At the ML-r2SCAN level, MgRu2Si2 in I4/mmm shows a Pugh's ductility index (B/G) of 2.66.
According to ML-r2SCAN, CaNi₃B in P4mm has an imaginary part of the relative permittivity at 633 nm of 21.2.